Properties predicted by machine learning for real and hypothetical materials (not simulated directly)

formula & theory & remark & ΔE$_f$ [eV atom⁻¹] \\
\hline
a-ScYSiMgON (13.7 at.% Sc, 13.2 at.% Y, 11.5 at.% Si, 4.3 at.% Mg, 36.7 at.% O and 20.6 at.% N) & ML-DFT-r2SCAN & a learned potential made the glass & -2.69 \\
amorphous Si77Ta23 oxynitride with 11% N & ML-DFT-r2SCAN & a learned potential made the glass & -2.66 \\
amorphous magnesium aluminum lanthanum oxide (Al/(Mg+Al+La) = 0.44, La/(Mg+Al+La) = 0.1) & ML-DFT-r2SCAN & a learned potential made the glass & -3.06 \\
a-Sb–Te (19 at.% Sb and 81 at.% Te) & ML-r2SCAN+D3 & a learned potential made the glass & 0.05 \\
amorphous Al48Y31Si14Ta7 oxide & ML-DFT-r2SCAN & a learned potential made the glass & -3.31 \\
amorphous Ge20As24S56 & ML-r2SCAN+D3 & a learned potential made the glass & -0.16 \\
a-YSiON (24.8 at.% Y, 16.6 at.% Si, 35.2 at.% O and 23.4 at.% N) & ML-DFT-r2SCAN & a learned potential made the glass & -2.65 \\
a-TaSiYScON (18 at.% Ta, 9 at.% Si, 6.9 at.% Y, 2.2 at.% Sc, 38.3 at.% O and 25.6 at.% N) & ML-DFT-r2SCAN & a learned potential made the glass & -2.30 \\
a-As–Sb–Te–Se (21 at.% As, 9 at.% Sb, 12 at.% Te and 58 at.% Se) & ML-r2SCAN+D3 & a learned potential made the glass & -0.02 \\
a-Ge–As–Te–S (6 at.% Ge, 32 at.% As, 58 at.% Te and 4 at.% S) & ML-r2SCAN+D3 & a learned potential made the glass & 0.09 \\
amorphous silicon scandium titanium oxide (Sc/(Si+Sc+Ti) = 0.2, Ti/(Si+Sc+Ti) = 0.03) & ML-DFT-r2SCAN & a learned potential made the glass & -3.05 \\
amorphous As49Ta26La25 oxynitride with 23% N & ML-DFT-r2SCAN & a learned potential made the glass & -2.28 \\
amorphous Se23As26Te51 & ML-r2SCAN+D3 & a learned potential made the glass & 0.08 \\
a-SiScON (29.6 at.% Si, 6.1 at.% Sc, 56.6 at.% O and 7.7 at.% N) & ML-DFT-r2SCAN & a learned potential made the glass & -2.76 \\
amorphous silicon yttrium aluminum oxide (Y/(Si+Y+Al) = 0.28, Al/(Si+Y+Al) = 0.07) & ML-DFT-r2SCAN & a learned potential made the glass & -3.17 \\
amorphous Si86Al7Mg7 oxide & ML-DFT-r2SCAN & a learned potential made the glass & -2.92 \\